Calculated results with some random noise added

The Cu_i-Ga_Al complex in alpha-Al2O3 (R-3c) was studied in approximate HSE06 hybrid DFT, where its (2+/+) CTL above the VBM equals 2.8 eV.
Within approximate HSE06 hybrid DFT, the Si_Hf-C_O complex in o-HfO2 (Pca21) is found to have an association energy (C_O^2+ + Si_Hf^0 → (C_O-Si_Hf)^2+, energy cost of separating the pair) of 2.78 eV.
The H_i-Vac_O complex in ordered Hf0.5Zr0.5O2 (Pc) (alloy in an ordered configuration) was studied in approximate HSE06 hybrid DFT, where its association energy (Vac_O^0 + H_i^- → (Vac_O-H_i)^-, energy cost of separating the pair) equals 0.68 eV.
The Fe_Ga-C_N complex in GaN was studied in approximate HSE06 hybrid DFT (remark: C_N–Fe_Ga(+3) has rearranged away from the named sites; the host may rearrange around C_N(+3)), where its association energy (Fermi energy at the valence band edge, energy cost of separating the pair) equals 1.92 eV.
Within approximate HSE06 hybrid DFT, In on Zn's site next to Sn on Zn's site in wurtzite ZnO (P63mc) is found to have an association energy (In_Zn^+ + Sn_Zn^+ → (In_Zn-Sn_Zn)^2+, energy cost of separating the pair) of -0.57 eV.
Within approximate HSE06 hybrid DFT, the H_i-O_C complex in 4H-SiC is found to have an association energy (Fermi energy at the valence band edge, energy cost of separating the pair) of -0.66 eV.
Within approximate HSE06 hybrid DFT, the B_Si-Al_Si complex in alpha-quartz SiO2 (remark: the host may rearrange around Al_Si–B_Si(+1); the host may rearrange around Al_Si–B_Si(0)) is found to have a (+/0) CTL above the VBM of 0.53 eV.
The Zn_Ga-Ti_Ga complex in beta-Ga2O3 (C2/m) was studied in approximate HSE06 hybrid DFT, where its association energy (Ti_Ga^+ + Zn_Ga^0 → (Ti_Ga-Zn_Ga)^+, energy cost of separating the pair) equals 0.21 eV.
The Zr_Al-Sc_Al complex in AlN was studied in approximate HSE06 hybrid DFT, where its association energy (Sc_Al^0 + Zr_Al^+ → (Sc_Al-Zr_Al)^+, energy cost of separating the pair) equals -0.4 eV.
The Ti_Zr-F_O complex in monoclinic ZrO2 was studied in approximate HSE06 hybrid DFT, where its (+/0) CTL below the CBM equals 1.34 eV.
Interstitial W (W_i) diffusion in HfSiO4 (I41/amd) (zircon-type, charge state +6) was studied in approximate r2SCAN meta-GGA, where its energy barrier for migration along [0 0 1] equals 1.37 eV.
The S_Si-Au_Si complex in Si was studied in approximate HSE06 hybrid DFT, where its association energy (neutral pair from neutral constituents, energy cost of separating the pair) equals 2.13 eV.
The Vac_O-Vac_O complex in zircon (ZrSiO4) was studied in approximate HSE06 hybrid DFT, where its association energy (Vac_O^0 + Vac_O^+ → (Vac_O-Vac_O)^+, energy cost of separating the pair) equals 0.99 eV.
The Mg_Ti-Mg_Ti complex in rutile TiO2 was studied in approximate HSE06 hybrid DFT (remark: sensitive to the host's soft mode; the host may rearrange around Mg_Ti–Mg_Ti(0); Mg_Ti–Mg_Ti(-4) may not be converged), where its (0/4-) CTL above the VBM equals 0.18 eV.
The Vac_N-Ge_Si complex in β-Si3N4 (P63/m) was studied in approximate HSE06 hybrid DFT, where its (+/0) CTL above the VBM equals 2.7 eV.
Within approximate HSE06 hybrid DFT, the Se_As-As_Ga complex in GaAs is found to have an association energy (neutral pair from neutral constituents, energy cost of separating the pair) of -0.02 eV.